Values estimated by a neural network for materials that may not exist (not calculations).

Calculations on the Ni5Ga3/CdS (0001) interface with ML-DFT-r2SCAN yield a specific interface energy γi of 0.88 J/m2.
Calculations on LaIr5 on AlGaN2(0001) with ML-DFT-r2SCAN yield a specific interface energy γi of 0.46 J/m2.
Calculations on the Pd3P/InAlP2 (110) interface with ML-DFT-r2SCAN yield a specific interface energy γi of 0.52 J/m2.
Calculations on the NbRh/CdTe (001) interface with ML-DFT-r2SCAN yield a specific interface energy γi of 0.79 J/m2.